Surrogate-model predictions

Formula & Space group & System & Theory & Remark & Result \\
\hline
sapphire (Al2O3) & - & Be on Al's site next to Mn on Al's site & estimated HSE06 & - & binding energy of the pair in charge state +3 -0.14 eV \\
ZnTe & F-43m & complex of interstitial F and a Mn atom at an interstitial site & ML-HSE06 & - & reaction energy gain for F_i(-1) + Mn_i(+2) → F_i–Mn_i(+1) 0.92 eV \\
wurtzite GaN & - & Fe on Ga's site next to Mn on Ga's site & surrogate HSE06 & shallow levels aren't counted & ε(+1/0) referenced to the valence band edge 0.92 eV \\
diamond cubic Si & Fd-3m & single Pd atom replacing Si next to a single Ni interstitial & estimated HSE06 & shallow levels aren't counted & E(+1/0) − E_VBM 0.27 eV \\